Values estimated by a neural network for materials that may not exist (not first-principles results)

Task: estimate the ML-r2SCAN with HSE06 band edges result for Pt3Zn on AlN(10-10) (remark: this method failed a lab check).
Answer: ΦBn 3.35 eV